Values estimated by a neural network for known or invented materials

We ran ML-r2SCAN with HSE06 band edges on a substitutional nitrogen impurity at the oxygen site (N_O) in Sr2YTaO6 (strontium yttrium tantalate) (P21/c, monoclinic) (growth conditions giving the lowest defect formation energy) (remark: further charges may be stable) and found that its energy of formation for net charge +2 with the electron chemical potential at the VBM is -1.60 eV.
We ran ML-r2SCAN+rVV10 with HSE06 band edges on a missing oxygen atom (V_O) in AgGaOSe (Cc, monoclinic) (growth conditions giving the lowest defect formation energy) (remark: further charges may be stable) and found that its energy of formation for net charge +2 with the electron chemical potential at the VBM is 0.77 eV.
When a substitutional gold impurity at the indium site (Au_In) in InAsO3 (C2, monoclinic) (growth conditions giving the lowest defect formation energy) is calculated with ML-r2SCAN+rVV10 with HSE06 band edges (remark: further charges may be stable), the energy of formation for net charge +2 with the electron chemical potential at the VBM is 1.88 eV.
When Co on Nd's site in KNdS2 (R-3m) (in the growth that favours it most) is calculated with ML-r2SCAN+rVV10 with HSE06 band edges (remark: further charges may be stable), the energy of formation for net charge +2 with the electron chemical potential at the VBM is 0.77 eV.
We ran ML-r2SCAN+rVV10 with HSE06 band edges on antisite molybdenum on the tungsten sublattice (Mo_W) in In2MoO4(WO3)2 (P21/c, monoclinic) (growth conditions giving the lowest defect formation energy) (remark: further charges may be stable) and found that its energy of formation for net charge +2 with the electron chemical potential at the VBM is -0.08 eV.
When antisite zinc on the antimony sublattice (Zn_Sb) in chalcopyrite ZnSiSb2 (growth conditions giving the lowest defect formation energy) is calculated with ML-r2SCAN with HSE06 band edges (remark: further charges may be stable), the energy of formation for net charge +2 with the electron chemical potential at the VBM is 2.21 eV.
We ran ML-r2SCAN with HSE06 band edges on antisite silicon on the cadmium sublattice (Si_Cd) in Rb2Cd2Si2O7 (C2/c, monoclinic) (growth conditions giving the lowest defect formation energy) (remark: further charges may be stable) and found that its energy of formation for net charge +2 with the electron chemical potential at the VBM is -3.44 eV.
We ran ML-r2SCAN with HSE06 band edges on F on Se's site in BiRuSe (P21/c) (in the growth that favours it most) (remark: further charges may be stable) and found that its energy of formation for net charge +2 with the electron chemical potential at the VBM is 1.97 eV.
When a native oxygen interstitial (O_i) in AgNbO3 (silver metaniobate) (R3c, rhombohedral) (growth conditions giving the lowest defect formation energy) is calculated with ML-r2SCAN with HSE06 band edges (remark: further charges may be stable), the energy of formation for net charge +2 with the electron chemical potential at the VBM is 0.82 eV.
We ran ML-r2SCAN+rVV10 with HSE06 band edges on Cr on In's site in AgInGeTe4 (I-4) (in the growth that favours it most) (remark: further charges may be stable) and found that its energy of formation for net charge +2 with the electron chemical potential at the VBM is 1.46 eV.
When a substitutional nickel impurity at the germanium site (Ni_Ge) in chalcopyrite BeGeAs2 (growth conditions giving the lowest defect formation energy) is calculated with ML-r2SCAN with HSE06 band edges (remark: further charges may be stable), the energy of formation for net charge +2 with the electron chemical potential at the VBM is 2.56 eV.
We ran ML-r2SCAN with HSE06 band edges on a native sulfur interstitial (S_i) in CdGa2S4 (cadmium gallium sulfide) (Fddd, orthorhombic) (growth conditions giving the lowest defect formation energy) (remark: further charges may be stable) and found that its energy of formation for net charge +2 with the electron chemical potential at the VBM is -0.04 eV.
When a missing oxygen atom (V_O) in Ni4Ta2O9 (Pbcn, orthorhombic) (growth conditions giving the lowest defect formation energy) is calculated with ML-r2SCAN with HSE06 band edges (remark: further charges may be stable), the energy of formation for net charge +2 with the electron chemical potential at the VBM is -2.82 eV.
When a substitutional nitrogen impurity at the selenium site (N_Se) in Cd3Se2Te (Cc, monoclinic) (growth conditions giving the lowest defect formation energy) is calculated with ML-r2SCAN+rVV10 with HSE06 band edges (remark: further charges may be stable), the energy of formation for net charge +2 with the electron chemical potential at the VBM is 3.86 eV.
When a substitutional zirconium impurity at the tungsten site (Zr_W) in Aurivillius-phase Bi2W2O9 (Pbcn, orthorhombic) (growth conditions giving the lowest defect formation energy) is calculated with ML-r2SCAN with HSE06 band edges (remark: further charges may be stable), the energy of formation for net charge +2 with the electron chemical potential at the VBM is 2.36 eV.
When a missing selenium atom (V_Se) in RhPSe (P213, cubic) (growth conditions giving the lowest defect formation energy) is calculated with ML-r2SCAN with HSE06 band edges (remark: further charges may be stable), the energy of formation for net charge +2 with the electron chemical potential at the VBM is 1.73 eV.